Estimates from a network trained on simulations for real and hypothetical materials

With ML-HSE06 + SOC, we obtain for In0.375Ga0.625As0.8125Sb0.1875/Al0.5625In0.4375As on InP(001) (remark: this method failed a lab check) an electron barrier from the first layer into the second layer of 0.52 eV. Calculations on Sn0.03125Ge0.96875/Al0.6875Ga0.3125P0.875Sb0.125 on Si(110) with ML-HSE06 + SOC (remark: this method failed a lab check) yield an electron barrier from the first layer into the second layer of 0.00 eV. With ML-HSE06 + SOC, we obtain for InSb0.125As0.875/In0.6875Ga0.3125As0.5P0.5 on InP(001) (remark: this method failed a lab check) an electron barrier from the first layer into the second layer of 0.30 eV. Calculations on GaSb0.625As0.375/AlAs0.125P0.1875Sb0.6875 on InP(001) with ML-HSE06 + SOC (remark: this method failed a lab check) yield an electron barrier from the first layer into the second layer of 0.25 eV. Calculations on Ge/Si0.125Ge0.875 on Si0.75Ge0.25(110) with ML-HSE06 + SOC (remark: this method failed a lab check) yield an electron barrier from the first layer into the second layer of -0.03 eV. Calculations on MgS0.1875Se0.75Te0.0625/Ga0.25In0.75P on In0.4375Ga0.5625P(001) with ML-HSE06 + SOC (remark: this method failed a lab check) yield an electron barrier from the first layer into the second layer of -0.47 eV. With ML-HSE06 + SOC, we obtain for AlP/In0.0625Ga0.9375As0.4375Sb0.5625 on InP(001) (remark: this method failed a lab check) an electron barrier from the first layer into the second layer of 0.27 eV. With ML-HSE06 + SOC, we obtain for Zn0.6875Cd0.3125Se/In0.5625Ga0.4375P0.375Sb0.625 on InP(110) (remark: this method failed a lab check) an electron barrier from the first layer into the second layer of 0.23 eV. With ML-HSE06 + SOC, we obtain for In0.625Al0.1875Ga0.1875As/Zn0.5Mg0.5Se0.5Te0.5 on GaAs(001) (remark: this method failed a lab check) an electron barrier from the first layer into the second layer of 0.71 eV. Calculations on Ga0.4375Al0.5625Sb/In0.8125Al0.0625Ga0.125As on In0.25Al0.75As(001) with ML-HSE06 + SOC (remark: this method failed a lab check) yield an electron barrier from the first layer into the second layer of -0.77 eV. Calculations on GaP0.125As0.875/Al0.6875In0.3125As on GaAs(001) with ML-HSE06 + SOC (remark: this method failed a lab check) yield an electron barrier from the first layer into the second layer of 0.13 eV. With ML-HSE06 + SOC, we obtain for Ga0.0625In0.9375As/AlAs on GaSb(001) (remark: this method failed a lab check) an electron barrier from the first layer into the second layer of 0.82 eV. With ML-HSE06 + SOC, we obtain for Ga0.5Al0.5Sb/MgS0.25Se0.5625Te0.1875 on GaAs(001) (remark: this method failed a lab check) an electron barrier from the first layer into the second layer of 0.13 eV. Calculations on In0.375Al0.375Ga0.25As/Ga0.625In0.375P on InP(001) with ML-HSE06 + SOC (remark: this method failed a lab check) yield an electron barrier from the first layer into the second layer of 0.12 eV. Calculations on MgS/In0.3125Al0.6875P on GaAs(001) with ML-HSE06 + SOC (remark: this method failed a lab check) yield an electron barrier from the first layer into the second layer of -0.43 eV. With ML-HSE06 + SOC, we obtain for Ge/In0.125Al0.75Ga0.125As on Al0.375Ga0.625As(001) (remark: this method failed a lab check) an electron barrier from the first layer into the second layer of 0.16 eV. Calculations on Ga0.625Al0.375N/Zn0.625Mg0.375O on In0.3125Al0.6875N(0001) with ML-HSE06 + SOC (remark: this method failed a lab check) yield an electron barrier from the first layer into the second layer of -0.21 eV. Calculations on GaSb0.5625As0.4375/In0.1875Al0.8125As0.8125Sb0.1875 on GaAs0.6875Sb0.3125(001) with ML-HSE06 + SOC (remark: this method failed a lab check) yield an electron barrier from the first layer into the second layer of 0.21 eV. With ML-HSE06 + SOC, we obtain for Al0.6875In0.3125P/AlSb0.0625P0.9375 on Ge(110) (remark: this method failed a lab check) an electron barrier from the first layer into the second layer of -0.22 eV. Calculations on Al0.875In0.125N/Zn0.9375Mg0.0625O on GaN(0001) with ML-HSE06 + SOC (remark: this method failed a lab check) yield an electron barrier from the first layer into the second layer of -0.94 eV. Calculations on ZnS0.375Se0.3125Te0.3125/Al0.125Ga0.875As0.9375P0.0625 on GaAs0.9375Sb0.0625(001) with ML-HSE06 + SOC (remark: this method failed a lab check) yield an electron barrier from the first layer into the second layer of -0.10 eV. Calculations on Si/Ge0.53125Si0.46875 on AlAs0.875P0.125(110) with ML-HSE06 + SOC (remark: this method failed a lab check) yield an electron barrier from the first layer into the second layer of 0.34 eV. Calculations on Ga0.875In0.125N/In0.1875Al0.0625Ga0.75N on In0.125Ga0.875N(0001) with ML-HSE06 + SOC (remark: this method failed a lab check) yield an electron barrier from the first layer into the second layer of -0.08 eV. With ML-HSE06 + SOC, we obtain for In0.5625Ga0.4375As0.875Sb0.125/Ge on AlAs(001) (remark: this method failed a lab check) an electron barrier from the first layer into the second layer of 0.37 eV.